PdRh2LaB (P4/mmm, No. 123)
functional: ML-DFT (r2SCAN)
ωp: 2.52 eV